Estimated by a model fitted to DFT

Q: What does surrogate r²SCAN+rVV10 give for hexagonal Ti<sub>2</sub>InN(0001) with a hexagonal Nb<sub>3</sub>S<sub>4</sub>(10-10) overlayer?
A: The separation work is 2.99 J m⁻².

Q: What does surrogate r²SCAN+rVV10 give for cubic MgRh<sub>2</sub>O<sub>4</sub>(110) with a monoclinic Nb<sub>2</sub>Se<sub>3</sub>(10-1) overlayer (remark: this method failed a lab check: work of separation)?
A: The separation work is 1.42 J m⁻².

Task: estimate the surrogate r²SCAN+rVV10 result for cementite-type Cr<sub>3</sub>C(010) with a trigonal Sb<sub>2</sub>Te(0001) overlayer.
Answer: separation work 2.94 J m⁻²

Q: What does surrogate r²SCAN+rVV10 give for tetragonal Pd<sub>4</sub>Se(100) with a δ-TaNi<sub>3</sub>(001) overlayer?
A: The separation work is 3.99 J m⁻².

Task: estimate the surrogate r²SCAN+rVV10 result for orthorhombic NiGe(101) with an orthorhombic Pd<sub>7</sub>Se<sub>4</sub>(100) overlayer.
Answer: separation work 2.47 J m⁻²

Q: What does surrogate r²SCAN+rVV10 give for rhombohedral Ni<sub>3</sub>S<sub>2</sub>(21-31) with a monoclinic MoO<sub>2</sub>(10-1) overlayer?
A: The separation work is 0.44 J m⁻².

Q: What does surrogate r²SCAN+rVV10 give for cubic ZrMo<sub>2</sub>(100) with a β-DyH<sub>2</sub>(111) overlayer?
A: The separation work is 2.6 J m⁻².

Task: estimate the surrogate r²SCAN+rVV10 result for Sb(0001) on SrMoO4(001) (scheelite structure) (remark: this method failed a lab check: a work of adhesion's change between two substrates).
Answer: ideal work of separation (W<sub>sep</sub>) 0.27 J m⁻²

Q: What does surrogate r²SCAN+rVV10 give for rhombohedral LaAlO<sub>3</sub>(0001) with a tetragonal FePd(101) overlayer (remark: this method failed a lab check: work of separation)?
A: The separation work is 1.14 J m⁻².

Q: What does surrogate r²SCAN+rVV10 give for hexagonal ZrB<sub>2</sub>(11-20) with a hexagonal Ru(10-10) overlayer?
A: The separation work is 4.82 J m⁻².

Task: estimate the surrogate r²SCAN+rVV10 result for B1 CdO(100) with a cubic SrSe(100) overlayer.
Answer: separation work 0.71 J m⁻²

Task: estimate the surrogate r²SCAN+rVV10 result for cubic Ge(100) with a hexagonal YB<sub>2</sub>(11-20) overlayer (remark: this method failed a lab check: work of separation).
Answer: separation work 2.31 J m⁻²

Q: What does surrogate r²SCAN+rVV10 give for zinc-blende BN(110) with a rhombohedral RbLaO<sub>2</sub>(0001) overlayer?
A: The separation work is 0.46 J m⁻².

Q: What does surrogate r²SCAN+rVV10 give for cubic RuAl(110) with a hexagonal LaGa<sub>2</sub>(10-12) overlayer?
A: The separation work is 3 J m⁻².

Q: What does surrogate r²SCAN+rVV10 give for cubic CoO(100) with a cubic BaSnO<sub>3</sub>(110) overlayer?
A: The separation work is 1.23 J m⁻².

Task: estimate the surrogate r²SCAN+rVV10 result for the interface between NiAl(110) and MnP-type PtSi(111) (remark: this method has passed no lab check, and failed one on pairs that react).
Answer: ideal work of separation (W<sub>sep</sub>) 2.84 J m⁻²

Task: estimate the surrogate r²SCAN+rVV10 result for tetragonal AlInP<sub>2</sub>(112) [zincblende (110)] with a cubic BaNbO<sub>3</sub>(110) overlayer (remark: this method failed a lab check: work of separation).
Answer: separation work 1.52 J m⁻²

Q: What does surrogate r²SCAN+rVV10 give for CuAu-type NbIr(101) with an α-Co<sub>2</sub>Si(101) overlayer?
A: The separation work is 4.71 J m⁻².

Task: estimate the surrogate r²SCAN+rVV10 result for hexagonal Sm(0001) with a body-centered cubic W(100) overlayer.
Answer: separation work 3.82 J m⁻²

Q: What does surrogate r²SCAN+rVV10 give for rhombohedral LiPb(10-11) with an orthorhombic Ir<sub>2</sub>Si(001) overlayer?
A: The separation work is 2.45 J m⁻².

Q: What does surrogate r²SCAN+rVV10 give for I4/mmm VNi3(101) on I4/mcm Ta5Ge3(110)?
A: The separation work is 4.98 J m⁻².

Task: estimate the surrogate r²SCAN+rVV10 result for cubic FeRh(110) with a cubic LaSb(100) overlayer.
Answer: separation work 1.98 J m⁻²

Task: estimate the surrogate r²SCAN+rVV10 result for hexagonal Zr(0001) with an orthorhombic YSi(010) overlayer.
Answer: separation work 2.3 J m⁻²

Q: What does surrogate r²SCAN+rVV10 give for P-31c Ti3O(10-11) on Pmmn TaNi3(001)?
A: The separation work is 4.23 J m⁻².